| Formula | Functional | Remark | ΦBn [eV] |
|---|---|---|---|
| ZrRu/F-terminated diamond(110) interface | ML-r²SCAN with HSE06 band edges | this method failed a lab check | 1.03 |
| dinickel phosphide/O-terminated diamond(110) interface | ML-r²SCAN with HSE06 band edges | this method failed a lab check | 3.62 |
| ScCo on AlN(0001) | ML-r²SCAN with HSE06 band edges | this method failed a lab check | 2.58 |
| PtTe on 3C-SiC(110) | ML-r²SCAN with HSE06 band edges | this method failed a lab check | 0.57 |
| LaZn/InAlAs2(001) interface | ML-r²SCAN with HSE06 band edges | this method failed a lab check | 0.12 |
| TaNi2Ga/indium phosphide (100) interface | ML-r²SCAN with HSE06 band edges | this method failed a lab check | 0.31 |
| europium/β-Ga2O3(001) interface | ML-r²SCAN with HSE06 band edges | this method failed a lab check | -0.11 |
| trichromium silicide/gallium nitride (000-1) interface | ML-r²SCAN with HSE06 band edges | this method failed a lab check | 0.61 |
| diruthenium phosphide/β-Ga2O3(010) interface | ML-r²SCAN with HSE06 band edges | this method failed a lab check | 0.78 |
| VPt on ZnS(001) | ML-r²SCAN with HSE06 band edges | this method failed a lab check | 1.19 |
| copper diselenide/aluminum nitride (000-1) interface | ML-r²SCAN with HSE06 band edges | this method failed a lab check | 3.90 |
| Y5Sn3/6H-SiC(000-1) interface | ML-r²SCAN with HSE06 band edges | this method failed a lab check | 1.45 |